These calculated values have been blurred a little, so none is exact

alpha-quartz SiO2 in P3221, Hf_Si-V_O pair
functional: approximate HSE06
fixed-charge binding energy (q = 0): -0.26 eV